Surrogate-model predictions for possibly hypothetical materials.

ML-r²SCAN gives Ta2VO3(AsO4)3 (space group Cc, #9) an electron density of states mass of 7 m_e.
ML-r²SCAN predicts that GaTlS3 (space group C2/m, #12) has a minimum lattice thermal conductivity of 0.40 W/(m K).
ML-r²SCAN gives CaNi2Sb2 (space group I4/mmm, #139) a width of hyperbolic range of 0.00 eV.
ML-r²SCAN gives MnRhO4 (space group Cmmm, #65) a net moment of 0.12 μB/atom.